Machine-learning estimates, not calculations

W(110)/fluorite-structured PbF2(111) interface by ML-estimated r2SCAN+rVV10 (remark: this method failed a lab check: a work of adhesion's change between two substrates) -> work of separation W_sep 1.07 J/m2
I4/mcm CoSn2(101) on C2/m TiO(20-1) by ML-estimated r2SCAN+rVV10 -> work of separation W_sep 1.79 J/m2
Pm-3m ZrRu(110) on R-3m Ti5Al2C3(0001) by ML-estimated r2SCAN+rVV10 -> work of separation W_sep 4.41 J/m2
P3112 V6C5(0001) on R-3c InF3(0001) by ML-estimated r2SCAN+rVV10 (remark: this method failed a lab check: work of separation) -> work of separation W_sep 1.51 J/m2
cubic Pd3Sn(110) deposited on hexagonal Ti3AlC2(0001) by ML-estimated r2SCAN+rVV10 -> work of separation W_sep 4.34 J/m2
Cmcm CaTi2O4(010) on R-3m LiPb(11-20) by ML-estimated r2SCAN+rVV10 -> work of separation W_sep 1.28 J/m2
cubic ZrN(100) deposited on hexagonal MgB2(10-10) by ML-estimated r2SCAN+rVV10 -> work of separation W_sep 2.97 J/m2
Pb(001)/Si3N4(10−10) (α-silicon nitride type) interface by ML-estimated r2SCAN+rVV10 (remark: this method failed its lab check) -> work of separation W_sep 1.26 J/m2
cubic Mo(100) deposited on tetragonal TaO2(100) by ML-estimated r2SCAN+rVV10 -> work of separation W_sep 2.39 J/m2
Cmce CoGe2(201) on Pnma GdGaO3(001) by ML-estimated r2SCAN+rVV10 (remark: this method failed a lab check: work of separation) -> work of separation W_sep 1.15 J/m2
P6/mmm AlB2(10-11) on Ia-3 Y2O3(110) by ML-estimated r2SCAN+rVV10 (remark: this method failed a lab check: work of separation) -> work of separation W_sep 1.41 J/m2
tetragonal CdGeAs2(110) deposited on monoclinic HgCdO2(100) by ML-estimated r2SCAN+rVV10 -> work of separation W_sep 0.92 J/m2
tetragonal Pt2Si(100) deposited on cubic Na(111) by ML-estimated r2SCAN+rVV10 -> work of separation W_sep 1.91 J/m2
orthorhombic SrSnO3(101) deposited on monoclinic NdB3O6(10-1) by ML-estimated r2SCAN+rVV10 -> work of separation W_sep 1.42 J/m2
cubic HoRh(111) deposited on orthorhombic RuGa2(001) by ML-estimated r2SCAN+rVV10 (remark: this method failed a lab check: work of separation) -> work of separation W_sep 3.45 J/m2
trigonal Ta2C(0001) deposited on orthorhombic Co2Si(101) by ML-estimated r2SCAN+rVV10 -> work of separation W_sep 5.82 J/m2